Machine-learning estimates, not calculations

- hafnon (HfSiO4), complex of Mg on the Si site and I on the O site: ML-predicted hybrid DFT (HSE06) pair binding energy for I(O) (q = +1) + Mg(Si) (q = 0) ⇌ (I(O)-Mg(Si)) (q = +1) (energy released on pairing) 3.05 eV
- rutile TiO2 in P42/mnm, S on O's site next to interstitial N: surrogate hybrid DFT (HSE06) (remark: shallow levels aren't counted) ε(5+/3+) − Ev 1.25 eV
- InP, complex of Cr at an interstitial site and C on the In site: surrogate hybrid DFT (HSE06) (remark: shallow levels aren't counted) ε(0/-) − Ev 1.17 eV
- Ge, complex of a substitutional F atom and a substitutional C atom: surrogate hybrid DFT (HSE06) pair binding energy for neutral defects (energy released on pairing) 0.94 eV
- cubic Sc2O3 in Ia-3, complex of N on the O site and In on the Sc site: estimated hybrid DFT (HSE06) (remark: shallow levels aren't counted) ε(4+/2+) − Ev 1.27 eV
- wurtzite AlN in P63mc, Zr on Al's site next to interstitial Ni: ML-estimated hybrid DFT (HSE06) pair binding energy for Zr(Al) (q = +1) + Ni(i) (q = +1) ⇌ (Zr(Al)-Ni(i)) (q = +2) (energy released on pairing) -0.43 eV
- cubic BAs in F-43m, N on As's site next to Zn on B's site: ML-predicted hybrid DFT (HSE06) (remark: shallow levels aren't counted) ε(+/-) − Ev 0.1 eV
- rutile SnO2, complex of interstitial O and As on the O site: ML-hybrid DFT (HSE06) (remark: shallow levels aren't counted) ε(3+/+) − Ev 1.71 eV
- Al2O3 in C2/m, Br migration by the interstitial mechanism, θ-phase, charge +3: ML-predicted DFT (r2SCAN) migration barrier 0.99 eV
- cubic Y2O3 in Ia-3, complex of interstitial O and Fe on the Y site: estimated hybrid DFT (HSE06) (remark: shallow levels aren't counted) Ec − ε(2+/+) 5.05 eV
- baddeleyite-type HfO2, complex of Na at an interstitial site and N on the O site: ML-hybrid DFT (HSE06) pair binding energy for N(O) (q = +2) + Na(i) (q = +1) ⇌ (N(O)-Na(i)) (q = +3) (energy released on pairing) -0.39 eV
- GaSb in F-43m, Au migration by the interstitial mechanism, zinc-blende, charge +1: ML-estimated DFT (r2SCAN) migration barrier 0.37 eV
- alpha-quartz SiO2, complex of Se on the O site and C on the O site: ML-estimated hybrid DFT (HSE06) (remark: shallow levels aren't counted) ε(+/0) − Ev 2.88 eV
- Si, complex of a substitutional Mo atom and a substitutional C atom: ML-predicted hybrid DFT (HSE06) pair binding energy for n-type limit, EF = Ec (energy released on pairing) 0.58 eV
- ZnTe, complex of Mn at an interstitial site and Fe on the Zn site: estimated hybrid DFT (HSE06) pair binding energy for Fe(Zn) (q = 0) + Mn(i) (q = 0) ⇌ (Fe(Zn)-Mn(i)) (q = 0) (energy released on pairing) 0.36 eV
- GaAs, complex of Co at an interstitial site and Br on the As site: surrogate hybrid DFT (HSE06) pair binding energy for neutral defects (energy released on pairing) 0.25 eV
- tetragonal ZrO2 in P42/nmc, Be(i) diffusion, 2+ charge state: ML-predicted hybrid DFT (HSE06) migration barrier 1.14 eV
- ZnSe in F-43m, As migration by the vacancy mechanism, zinc-blende, on Se's site, paired with a vacancy of Se, charge 0: estimated DFT (r2SCAN) migration barrier 1.93 eV
- Ag, diffusion of Ag-site Zn via Ag vacancies: estimated DFT (r2SCAN) migration barrier 0.6 eV
- tetragonal SrTiO3, complex of Li on the Sr site and B on the Sr site: estimated hybrid DFT (HSE06) (remark: shallow levels aren't counted) ε(2+/+) − Ev 0.37 eV
- wurtzite GaN in P63mc, Nb on Ga's site next to P on N's site: ML-estimated hybrid DFT (HSE06) (remark: shallow levels aren't counted) ε(+/0) − Ev 2.59 eV
- ZnO, diffusion of O-site N via O vacancies, 1- charge state: ML-estimated DFT (r2SCAN) migration barrier 2.72 eV
- h-BN in P63/mmc, complex of Sc on the B site and O on the N site: ML-predicted hybrid DFT (HSE06) pair binding energy for O(N) (q = 0) + Sc(B) (q = 0) ⇌ (O(N)-Sc(B)) (q = 0) (energy released on pairing) 2.94 eV
- 2H-WS2, complex of Cu on the W site and Al on the W site: surrogate hybrid DFT (HSE06) pair binding energy for p-type limit, EF = Ev (energy released on pairing) 0.62 eV
- cubic In2O3, complex of Na at an interstitial site and Cl on the O site: estimated hybrid DFT (HSE06) pair binding energy for n-type limit, EF = Ec (energy released on pairing) -0.29 eV
- GaP, Ba(i) diffusion, 2+ charge state: ML-DFT (r2SCAN) migration barrier 1.36 eV
- monoclinic HfZrO4 in Pc, complex of Re on the Zr site and As on the Zr site, ordered mixed crystal: ML-estimated hybrid DFT (HSE06) pair binding energy for As(Zr) (q = -3) + Re(Zr) (q = -3) ⇌ (As(Zr)-Re(Zr)) (q = -6) (energy released on pairing) -0.6 eV
- monoclinic InGaZnO4 in P2/m, complex of Re on the In site and Hf on the In site, ordered mixed crystal: ML-predicted hybrid DFT (HSE06) (remark: shallow levels aren't counted) ε(3+/2+) − Ev 1.93 eV
- cubic CaF2 in Fm-3m, complex of Cl at an interstitial site and a vacant F site: estimated hybrid DFT (HSE06) (remark: shallow levels aren't counted) ε(+/0) − Ev 3.5 eV
- ZrSiO4 in I41/amd, Be on Zr's site next to a vacancy of Si: estimated hybrid DFT (HSE06) (remark: shallow levels aren't counted) ε(2-/3-) − Ev 2.89 eV
- rutile GeO2 in P42/mnm, Pt(i) diffusion, 2+ charge state: ML-predicted DFT (r2SCAN) migration barrier 1.13 eV
- cubic diamond (C), complex of Fe at an interstitial site and a substitutional Be atom: ML-estimated hybrid DFT (HSE06) pair binding energy for neutral defects (energy released on pairing) 6.88 eV